Estimates for ideal, clean interfaces

With ML-predicted r2SCAN+rVV10, we obtain for orthorhombic V2B3 (111) on hexagonal titanium (10-10) an ideal work of separation (W_sep) of 5.21 J m⁻².